Approximate values from a learned model for possibly hypothetical materials:

[ML-r2SCAN+U] Ca3Co2NbO9 (C2): elastic constant (C11) = 257 GPa
[ML-DFT (r2SCAN)] La2Zr3Zn2 (R3m): elastic constant (C11) = 113 GPa
[ML-DFT (r2SCAN)] V2CrRu (Ama2): elastic constant (C11) = 400 GPa
[ML-DFT (r2SCAN)] Sr2Ru5Ga9 (I4/mmm): elastic constant (C11) = 218 GPa
[ML-r2SCAN+rVV10] Re(C2H4)3(CO3)2 (P-3c1): elastic constant (C11) = 38 GPa
[ML-DFT (r2SCAN)] Sr5Sc4FeRhO9 (I-4m2): elastic constant (C11) = 207 GPa
[ML-DFT (r2SCAN)] Nd5Cu5S13 (P2/m): elastic constant (C11) = 127 GPa
[ML-DFT (r2SCAN)] Sc2RuFe2 (P4/mbm): elastic constant (C11) = 174 GPa
[ML-DFT (r2SCAN)] V2MnCoIr2Al2 (P-4m2): elastic constant (C11) = 360 GPa
[ML-DFT (r2SCAN)] Ta8Mn3Si10Po2As7 (I4/mmm): elastic constant (C11) = 241 GPa
[ML-DFT (r2SCAN)] Co8SnGePd3 (F-43m): elastic constant (C11) = 233 GPa
[ML-r2SCAN+rVV10] Na2CrCu3Te4S4 (Cm): elastic constant (C11) = 55 GPa